According to ML-r2SCAN+rVV10, A15 Nb$_3$Au(111) on top of monoclinic HfO$_2$(11$\bar{1}$) (remark: this method failed a lab check) has an ideal work of separation (W$_{sep}$) of 2.21 J m⁻².
According to ML-r2SCAN meta-GGA, the (21-30) surface of SrZn2InGe (P-6m2) has a work function Φ of 3.63 eV.
At the ML-HSE06 hybrid DFT level, a missing H atom in C$_7$H$_{14}$SN$_{10}$NdO$_6$ (P$\bar{1}$) (remark: further charges may be stable; 4f levels left out) shows a charge-state transition level (0/-) referenced to the VBM of 2.23 eV.
According to ML-r2SCAN meta-GGA, La5Pt2In (I4/mcm) has a plasma frequency of 2.15 eV.
According to ML-r2SCAN with HSE06 band edges, a H substitutional on O in BaCa$_2$LaO$_4$F (P2$_1$2$_1$2$_1$) (in the growth that favours it most) (remark: further charges may be stable) has a defect formation energy E^f for a mid-gap Fermi level of 0.24 eV.
At the ML-r2SCAN meta-GGA level, Si(001) with a CaAg overlayer shows an interfacial energy γ of -0.01 J m⁻².
According to ML-r2SCAN meta-GGA, CaAl$_2$SiN$_4$ (Pmn2$_1$) has an E$_f$ of -1.46 eV atom⁻¹.
According to ML-r2SCAN+rVV10, Ag$_2$Te$_{18}$Pt$_6$Rh$_2$Au (Pm) has an estimated band gap of 0.00 eV.
At the ML-HSE06 hybrid DFT level, a Cl substitutional on O in SrZr$_4$(AsO$_4$)$_6$ (R$\bar{3}$) (remark: further charges may be stable) shows a charge-state transition level (+/0) referenced to the VBM of 3.72 eV.
According to ML-r2SCAN+U, GaCrBr$_2$F (P4/mmm) (remark: without LO-TO splitting) has a highest optical phonon frequency at Γ of 358 1/cm.
According to ML-r2SCAN meta-GGA, BiDy<sub>4</sub>HO<sub>3</sub>Te (No. 25) (temperature: 300) has an average LTC at 300 K excluding isotope scattering, from r2SCAN Boltzmann transport calculations of 3.9 W m⁻¹ K⁻¹.
At the ML-HSE06 hybrid DFT level, K$_3$RbPtO (Pmn2$_1$) shows an estimated band gap of 1.97 eV.
At the ML-r2SCAN meta-GGA level, Tl$_3$SrZn$_2$F$_9$ (P$\bar{3}$m1) shows a conduction-band effective mass of 0.64 m_0.
According to ML-r2SCAN+rVV10 with HSE06 band edges, Pm-3m ScPt3(100) on F-43m CdTe(100) (remark: this method failed a lab check) has a Schottky barrier height for electrons of 0.71 eV.
At the ML-r2SCAN+rVV10 with HSE06 band edges level, a missing Sb atom in Sb$_2$TeO$_2$ (R3m) (in the growth that favours it most) (remark: further charges may be stable) shows a defect formation energy E^f for a mid-gap Fermi level of -0.06 eV.
According to ML-HSE06 hybrid DFT, Mg$_2$(FeO$_4$)H (C2/c) has a high-frequency relative permittivity of 3.57.
According to ML-r2SCAN+rVV10 with HSE06 band edges, antisite mercury on the magnesium sublattice in SnHgMg<sub>2</sub>Te<sub>4</sub> (I-42m) (remark: further charges may be stable) has a charge-state transition level (+/0) referenced to the VBM of 0.01 eV.
According to ML-r2SCAN meta-GGA, a (10$\bar{1}$0)-oriented Mn$_3$Co$_2$Sn$_5$ surface (P6$_3$/mmc) has a work function Φ of 4.35 eV.
At the ML-HSE06 on a learned potential's paths level, vacancy-mediated Ag self-diffusion in Ag$_2$Co$_3$ (Cmc2$_1$) (ion charge: 1, path: the easiest) shows an E$_m$ of 0.35 eV.
At the ML-r2SCAN+rVV10 with HSE06 band edges level, CuPd(110)/Al$_2$O$_3$(0001) (corundum type) shows a Schottky barrier height for electrons of 5.46 eV.
At the ML-r2SCAN meta-GGA level, a (114)-oriented ordered MgTe$_{0.75}$Se$_{0.25}$ surface (P$\bar{4}$m2) shows an IP of 6.09 eV.
According to ML-r2SCAN+D3, amorphous Ge$_{21}$As$_{10}$Se$_{25}$S$_{44}$ (at.%) (remark: a learned potential made the glass) has a formation energy of -0.17 eV atom⁻¹.
At the ML-r2SCAN+rVV10 with HSE06 band edges level, a vanadium substitutional on Zn in ordered Zn$_{0.5}$Cd$_{0.5}$Te (P3m1) (remark: further charges may be stable) shows a charge-state transition level (+/0) referenced to the VBM of 0.61 eV.
At the ML-r2SCAN with HSE06's shift level, amorphous (ZrO$_2$)$_{0.478}$(HfO$_2$)$_{0.337}$(La$_2$O$_3$)$_{0.087}$(SnO$_2$)$_{0.098}$ (remark: a learned potential made the glass; this method failed a lab check) shows an estimated Tauc gap energy E$_T$ of 5.05 eV.
At the ML-r2SCAN meta-GGA level, c-BN(110) with an Au$_2$Pb overlayer shows an interfacial energy γ of 3.41 J m⁻².
At the ML-r2SCAN meta-GGA level, a (111)-oriented YPd$_3$ surface (Pm$\bar{3}$m) shows a work function Φ of 4.03 eV.
According to ML-r2SCAN+U+rVV10, Ni$_2$VO$_3$(AsO$_4$) (Cc) has an E$_f$ of -1.67 eV atom⁻¹.
According to ML-r2SCAN meta-GGA, Rb$_6$Pb$_5$GaBr$_{18}$ (P$\bar{1}$) has a r2SCAN electronic dielectric constant of 3.72.
According to ML-r2SCAN+rVV10, Ce(001)/GeO$_2$(0001) (quartz type) (remark: this method failed a lab check) has a separation work of 2.71 J m⁻².
At the ML-r2SCAN meta-GGA level, a (111)-oriented Pt$_6$Ag$_2$S surface (Fm$\bar{3}$m) shows a work function Φ of 5.46 eV.
According to ML-r2SCAN+rVV10, 4H SiC(11$\bar{2}$0) on top of perovskite GdScO$_3$(001), lattice match 2 (remark: this method failed a lab check) has an ideal work of separation (W$_{sep}$) of 3.24 J m⁻².
At the ML-r2SCAN+U level, BaCd2O3 (Immm) shows a m$_h$ of 0.93 m_0.